Surrogate-model predictions

At the ML-estimated r2SCAN level, diffusion of phosphorus-site chlorine via phosphorus vacancies in zinc blende indium phosphide (F-43m, cubic) (+1 charge state) shows a migration barrier of 2.19 eV. According to ML-r2SCAN, vanadium diffusing interstitially in β-silicon nitride (P6_3/m, hexagonal) (neutral) has a migration barrier of 0.7 eV. At the ML-HSE06 level, scandium replacing silicon complexed with fluorine replacing oxygen in alpha-quartz silica (remark: shallow levels aren't counted) shows a (+/0) thermodynamic transition level below the conduction band edge of 7.31 eV. According to ML-predicted HSE06, Zr on Al's site next to interstitial C in wurtzite AlN (P63mc) (remark: shallow levels aren't counted) has a (2+/+) thermodynamic transition level above the valence band edge of 1.53 eV. At the surrogate r2SCAN level, diffusion of carbon-site bismuth via carbon vacancies in diamond-cubic carbon (Fd-3m, cubic) (-2 charge state) shows a migration barrier of 9.38 eV. At the estimated HSE06 level, Ge on Ga's site next to Hf on Ga's site in wurtzite GaN (P63mc) shows a complex binding energy for p-type limit, E_F = E_v (energy released on pairing) of -0.44 eV. According to estimated HSE06, Al on Ga's site next to Sr on Ga's site in zinc-blende GaAs (F-43m) (remark: shallow levels aren't counted) has a (+/0) thermodynamic transition level above the valence band edge of 0.03 eV. According to ML-predicted r2SCAN, Au migration by the interstitial mechanism in BeO (P63mc) (wurtzite, charge +1) has a migration barrier of 0.71 eV. At the estimated r2SCAN level, phosphorus diffusing interstitially in 4H-silicon carbide (P6_3mc, hexagonal) (+2 charge state) shows a migration barrier of 1.78 eV. At the estimated HSE06 level, silicon replacing gallium complexed with silver replacing gallium in beta-gallium oxide shows a complex binding energy for neutral defects (energy released on pairing) of 3.35 eV. At the ML-predicted HSE06 level, Re on Ga's site next to S on O's site in InGaZnO4 (P2/m) (an ordered alloy) (remark: shallow levels aren't counted) shows a (4+/3+) thermodynamic transition level above the valence band edge of 1.28 eV. According to surrogate r2SCAN, diffusion of tellurium-site sulfur via tellurium vacancies in zinc blende cadmium telluride (F-43m, cubic) (+2 charge state) has a migration barrier of 1.15 eV.